Output of a DFT surrogate for materials that may not exist:

When a La-on-Ta antisite in La1 O6 Sr2 Ta1 in P2_1/c (in the growth that favours it most) is calculated with ML-r²SCAN+rVV10 with HSE06 band edges (remark: further charges may be stable), the formation energy with Fermi level in mid gap is 0.84 eV.
We ran ML-BEEF-vdW, on RPBE's structures on the (331) surface of P4 Pd3 in Fd-3m and found that its adsorption energy of CO by BEEF-vdW is -0.58 eV.
We ran ML-DFT (r2SCAN) on Cl1 Dy1 O3 Se1 in Imm2 and found that its hole mass is 2.52 m_e.
We ran ML-r²SCAN+rVV10 with HSE06 band edges on a F-43m AlP (110)/P6_3mc CdS (10-10) heterostructure and found that its valence offset (film less substrate) is 0.47 eV.
When the (111) surface of Al2 Cu1 Re1 in P4/mmm is calculated with ML-DFT (r2SCAN), the work function is 4.85 eV.
When Ba2 La1 O6 W1 in P2_1/c is calculated with ML-r²SCAN+rVV10, the bulk modulus is 132 GPa.
When Lu3 N1 O1 S2 in C2/m is calculated with ML-hybrid DFT (HSE06), the electronic permittivity is 5.26.
We ran ML-r²SCAN+rVV10 on a P6_3/mmc C (0001)/Pnma Na2S5 (110) stack (remark: this method failed a lab check) and found that its work of separation is 0.21 J/m².
When amorphous Ge96La4 oxide is calculated with an ML model of a learned potential, the density is 3.29 g/cm³.
When La5Pt2As in I4/mcm is calculated with ML-DFT (r2SCAN), the formation energy is -1.08 eV per atom.
We ran an ML model of a learned potential on amorphous Si62Y28Ti10 oxynitride with 30% N and found that its density is 3.52 g/cm³.
We ran ML-DFT (r2SCAN) on the (11-20) surface of Ca7 O12 Pd1 Sr4 in P3m1 and found that its surface energy is 0.99 J/m².
We ran ML-r²SCAN with HSE06 band edges on a Pd3P/c-BN (001) Schottky contact (remark: this method failed a lab check) and found that its electron barrier is 3.39 eV.
We ran ML-r²SCAN+U+rVV10 on B2 Cu5 O10 Zr1 in Pmc2_1 and found that its bulk modulus is 121 GPa.
We ran an ML model of the study of adsorption in HSE06+D4 (starting from r²SCAN's structures) on the (001) surface of BaMg2P2 in I4/mmm and found that its adsorption energy of CO by HSE06+D4 is -0.46 eV.
When La1 Rh1 S7 Y8 in Cmcm is calculated with ML-DFT (r2SCAN), the resistivity at 300 K is 65 μΩ cm.
When the Fm-3m Au (100)/P6_3cm GdInO3 (10-10) interface is calculated with ML-r²SCAN+rVV10 with HSE06 band edges (remark: this method failed a lab check; 4f levels left out), the electron barrier is 1.31 eV.
When non-crystalline Al–W–Ti–Si–O (12.9 at.% Al, 7 at.% W, 7 at.% Ti, 6.3 at.% Si and 66.8 at.% O) is calculated with ML-r²SCAN with HSE06's shift (remark: a learned potential made the glass; this method failed a lab check), the estimated Tauc gap is 4.28 eV.
We ran ML-r²SCAN+rVV10 with HSE06 band edges on RuAl(110) on Nb2O5(100) (B-type pentoxide structure) and found that its electron barrier is 0.56 eV.
We ran ML-DFT (r2SCAN) on amorphous Si36Hf32Nb21Zr11 oxide (remark: a learned potential made the glass) and found that its static dielectric constant is 11.8.
When substitutional Zr on the La site in La1 Mo1 N3 in Pna2_1 is calculated with ML-r²SCAN with HSE06 band edges (remark: further charges may be stable), the transition level above valence band (+1/0) is 1.70 eV.
When a P4/nmm CaHBr (001)/I4/mmm WSi2 (001) stack is calculated with ML-r²SCAN+rVV10 (remark: this method failed a lab check), the work of separation is 0.31 J/m².
When the neutral La vacancy in La2 O5 Ti1 in C2/c (La-rich) is calculated with ML-DFT (r2SCAN), the formation energy is 12.89 eV.
When scheelite calcium wolframate is calculated with ML-r²SCAN0, the static dielectric constant is 9.8.